compound; functional; remark; reversible work of separation per unit interface area [J m-2]
bilayer IrSe2; ML-r2SCAN+rVV10; this method failed a lab check; 0.612
PbBi2Te2S2 (2L); ML-r2SCAN+rVV10; this method failed a lab check; 0.291
Ta2AgSe4 (2L); ML-r2SCAN+rVV10; this method failed a lab check; 0.400
AgNbI6 (2L); ML-r2SCAN+rVV10; this method failed a lab check; 0.244
bilayer PtNb; ML-r2SCAN+rVV10; this method failed a lab check; 0.418
bilayer NaSnAsO3F(OH); ML-r2SCAN+rVV10; this method failed a lab check; 0.538
YCl3 (2L); ML-r2SCAN+rVV10; this method failed a lab check; 0.149
YTe3 (2L); ML-r2SCAN+rVV10; this method failed a lab check; 0.380
CrNiSe4 (2L); ML-r2SCAN+rVV10; this method failed a lab check; 0.430
ZnAl2S4 (2L); ML-r2SCAN+rVV10; this method failed a lab check; 0.449
bilayer CrCu2S4; ML-r2SCAN+rVV10; this method failed a lab check; 0.321
RhBr3 (2L); ML-r2SCAN+rVV10; this method failed a lab check; 0.227
PtAsSe (2L); ML-r2SCAN+rVV10; this method failed a lab check; 0.465
Mn2SbTe2 (2L); ML-r2SCAN+rVV10; this method failed a lab check; 0.441
TaFeTe2 (2L); ML-r2SCAN+rVV10; this method failed a lab check; 0.361
YI3 (2L); ML-r2SCAN+rVV10; this method failed a lab check; 0.171